- trigonal InGe2Se in P-3m1, (0001) surface plane: ML-r2SCAN ionization energy 5.3 eV
- Ba2MnAlN3 in C2/c, (021) surface: ML-r2SCAN ionization energy 1.7 eV
- tetragonal ZnMnS2 in P-4m2, (112) surface plane: ML-r2SCAN ionization energy 6.0 eV
- trigonal Mg4V2O9 in P-3c1, (11-22) surface plane: ML-r2SCAN+rVV10 ionization energy 6.5 eV
- triclinic Ni2AlZr2N5 in P1, (10-2) surface plane: ML-r2SCAN ionization energy 4.1 eV
- tetragonal NaLiBe3O4 in I41/a, (101) surface plane: ML-r2SCAN ionization energy 4.8 eV
- monoclinic Bi2MgO5 in P21/c, (001) surface plane: ML-r2SCAN+U ionization energy 6.0 eV
- orthorhombic Ac2La3Bi3Te2Br4O8 in Pmmn, (130) surface plane: ML-r2SCAN+rVV10 ionization energy 4.4 eV